- ZnF<sub>2</sub> (110)/Pb (111) interface: ML-r2SCAN+rVV10 (remark: this method failed a lab check) work of separation W<sub>sep</sub> 0.43 J/m2
- C<sub>30</sub>H<sub>30</sub>HgN<sub>4</sub> [P-1]: ML-DFT (r2SCAN) electronic contribution to the dielectric constant from r2SCAN 3.09
- junction between Hg<sub>0.25</sub>Cd<sub>0.5625</sub>Mg<sub>0.1875</sub>Te and MgSe<sub>0.125</sub>Te<sub>0.875</sub>, strained to InSb (001): ML-HSE06 + spin-orbit coupling (remark: this method failed a lab check) ΔE<sub>c</sub> (MgSe<sub>0.125</sub>Te<sub>0.875</sub> relative to Hg<sub>0.25</sub>Cd<sub>0.5625</sub>Mg<sub>0.1875</sub>Te) 1.06 eV
- a-ZnSe (atomic ratio Zn:Se = 20:80): ML-r2SCAN+rVV10 (remark: a learned potential made the glass) ΔE<sub>f</sub> -0.17 eV atom⁻¹